Crystal, Method, Result
"InxAl1−xP (x = 0.9375)/In0.5Al0.5As0.8125P0.1875, coherently strained to (001)-oriented GaSb", ML-HSE06+SOC, predicted Eg(In0.9375Al0.0625P) 1.0 eV
"Si1−xSnx (x = 0.03125)/Si1−xGex (x = 0.40625), coherently strained to (001)-oriented GaAs", ML-HSE06+SOC, predicted Eg(Si0.96875Sn0.03125) 0.7 eV
"InxGa1−xAs (x = 0.5)/AlP, coherently strained to (001)-oriented GaAs", ML-HSE06+SOC, predicted Eg(In0.5Ga0.5As) 0.8 eV
Al0.5Ga0.5As0.75Sb0.25/InP0.875Sb0.125 on GaSb(110), ML-HSE06+SOC, predicted Eg(Al0.5Ga0.5As0.75Sb0.25) 0.54 eV
"Al0.9375Ga0.0625As0.5Sb0.5/InxAl1−xSb (x = 0.25), coherently strained to (001)-oriented GaSb", ML-HSE06+SOC, predicted Eg(Al0.9375Ga0.0625As0.5Sb0.5) 1.3 eV
In0.8125Ga0.1875As0.3125P0.6875/InAs0.625P0.375 on InP(001), ML-HSE06+SOC, predicted Eg(In0.8125Ga0.1875As0.3125P0.6875) 1.1 eV
"CdxMg1−xSe (x = 0.875)/InP, coherently strained to (001)-oriented InP", ML-HSE06+SOC, predicted Eg(Cd0.875Mg0.125Se) 1.5 eV
"ZnxCd1−xSe (x = 0.5)/GaAs1−xSbx (x = 0.9375), coherently strained to (001)-oriented InP", ML-HSE06+SOC, predicted Eg(Zn0.5Cd0.5Se) 1.7 eV